These calculated values have been blurred a little, so none is exact.

We consider Co_i diffusion in GeO2 (P4_2/mnm, rutile, charge state +2, unpaired electrons: 1) (remark: By the program's test, r2SCAN's top is a crossing of two electronic states, and not a smooth saddle; If the spin changes on the way, to 3 unpaired electrons, the barrier in r2SCAN could be as low as 0.66 eV; If the spin changes on the way, to 3 unpaired electrons, the barrier in HSE06 could be as low as 0.41 eV), for which the approximate r2SCAN migration barrier ΔEm in all three dimensions (upper limit) is 1.84 eV.
Approximate HSE06 | a N–Pt defect pair (N_Si–Pt_Si) in diamond cubic Si (Fd-3m) (remark: N_Si–Pt_Si(-1) has rearranged away from the named sites) | metastable charge-state transition level (0/−1) under the CBM | 0.79 eV
The approximate HSE06 functional places the charge-state transition level (−1/−3) referenced to the VBM for F on O's site next to Sr on Hf's site in HfZrO4 (Pc, an ordered alloy) at about 5.48 eV.
The unrelaxed W_sep obtained with approximate r²SCAN+rVV10 for ML ZrNCl in contact with In(101) is 0.31 J m-2.
For the interface of β-Ga2O3 with β-Al0.75Ga1.25O3, coherently strained to (001)-oriented β-AlGaO3, approximate dielectric-dependent hybrid + spin-orbit coupling gives the conduction band step from β-Ga2O3 to β-Al0.75Ga1.25O3 as about 0.71 eV.
We report the approximate r2SCAN energy change on moving the impurity from bulk germanium to the interface for the Na interstitial at the interface between GaAs and the Ge(001) substrate (0.78×10¹⁴ atoms/cm²) as about -0.14 eV.
If you need the binding energy Eb (Ga_Zn^+1 + Li_Zn^-1 -> (Ga_Zn–Li_Zn)^0, positive means attraction) for a Ga–Li defect pair (Ga_Zn–Li_Zn) in zincite (ZnO) (remark: Li_Zn probably holds its hole too weakly here), approximate HSE06 gives 0.24 eV.
Approximate r2SCAN 3D migration energy barrier Em for vanadium migration by the vacancy mechanism in Pt (Fm-3m, fcc, on Pt's site, paired with a vacancy of Pt) (remark: In r2SCAN the guest polarises the host, so that the supercell has 14 Bohr magnetons at the lowest form, and 4 at the saddle): 1.5 eV.
The approximate r²SCAN+rVV10 number for the interfacial work of separation of NdPt2(110) (Fd-3m) deposited on CaF2(110) (Fm-3m) (remark: this method failed a lab check: work of separation) is about 0.90 J m-2.
For the Ba3P2O8(0001) (R-3m)/LaFeO3(110) (Pnma) interface, approximate r²SCAN+rVV10 with HSE06 band edges gives the valence band step from LaFeO3 to Ba3P2O8 as 0.02 eV.
